Estimates, from a fitted model

Columns: ML-estimated volume per atom [Å^3]; ML-estimated bulk modulus [GPa]; ML-estimated energy of formation [eV/atom]
MnSi$_5$O$_2$N$_5$H$_3$ | 12.06 70 -1.29
AgAlF5 | 12.51 37 -2.73
AlNa3N2 | 13.73 65 -0.61
K$_4$V$_6$P$_3$O$_{24}$ (space group R-3c, rhombohedral) | 14.48 37 -2.45
Tl$_2$TaF$_6$ | 17.67 20 -2.74
Zr5FeSb2 | 21.0 120 -0.66
DySrV$_2$B$_3$O$_{12}$ | 12.18 90 -2.89
KHgTa$_3$O$_9$ | 13.48 140 -2.65
Ho$_4$InAsS$_9$ | 21.6 67 -1.68
MnH4CSN | 11.53 21 -0.34
Dy$_2$N$_4$Te$_3$O$_{12}$ | 14.51 43 -1.32
KCo$_3$Si$_3$SbO$_{12}$ | 12.65 100 -2.29
Rb$_2$Si$_3$OF$_{12}$ | 15.21 22 -3.41
Li2Ge2Cu2O7 | 10.41 90 -1.74
Cs$_2$Sb$_{0.9}$Bi$_{0.1}$Cl$_6$ | 31.4 12 -1.60
CZr$_2$ | 16.96 140 -0.82